A fitted model's guesses for possibly hypothetical materials (not simulated directly):

Fm-3m Fe3Si(110) on Pmn21 Te2SO7(010); ML-r2SCAN+rVV10 with HSE06 band edges (remark: this method failed a lab check); electron injection barrier 1.4 eV
AlSb(100) [F-43m] covered by W(111) [Pm-3n]; ML-r2SCAN+rVV10 with HSE06 band edges (remark: this method failed a lab check); electron injection barrier 1.0 eV
SrO(100) [Fm-3m] covered by PtTe(0001) [R-3m], lattice match 2; ML-r2SCAN+rVV10 with HSE06 band edges (remark: this method failed a lab check); electron injection barrier 3.8 eV
GaN(0001)A [P6_3mc] covered by TiN(100) [Fm-3m], lattice match 2; ML-r2SCAN+rVV10 with HSE06 band edges (remark: this method failed a lab check); electron injection barrier 1.2 eV